Estimates for ideal, clean interfaces

{"formula": "Zr(0001) on IrO2(110) (rutile structure)", "xc": "ML-r2SCAN+rVV10", "remark": "this method has passed no lab check, and failed one on pairs that react", "work of separation (WoS) [J/m2]": 6.06}